Estimated by a model fitted to DFT

Formula  Case  Functional  Result
hexagonal La2O3  complex of an interstitial Be atom and the La monovacancy at nearest-neighbour separation  ML-estimated HSE06  binding energy (positive if they attract) (v_La(0) + Be_i(+2) → v_La–Be_i(+2)) 1.31 eV
wurtzite GaN  interstitial Na next to interstitial O  estimated HSE06  binding energy (positive if they attract) (between neutral defects) 1.01 eV